| Compound | Symmetry | Method | Result |
|---|---|---|---|
| C6 Mn2 Sc3 | P6_3/m, hexagonal | ML-r2SCAN | free-carrier plasma frequency 2.00 eV |
| Ga6 Re3 V2 | Pmmn, orthorhombic | ML-r2SCAN | free-carrier plasma frequency 2.43 eV |
| Rh2 Sn1 Y1 | P6_3/mmc, hexagonal | ML-r2SCAN, from the Fermi surface | ⟨ħω_p⟩ 3.82 eV |
| CaAlSiOs5Pt2 | Cmc21 | ML-r2SCAN | free-carrier plasma frequency 2.83 eV |
| Be1 Ge2 Hf3 V3 | P-62m, hexagonal | ML-r2SCAN | free-carrier plasma frequency 1.87 eV |
| PrRe4B4 | P42/n | ML-r2SCAN | free-carrier plasma frequency 2.23 eV |
| Co19Ge12 | P1 | ML-r2SCAN | free-carrier plasma frequency 1.59 eV |
| SrNdLuScNb3 | I-4m2 | ML-r2SCAN | free-carrier plasma frequency 2.75 eV |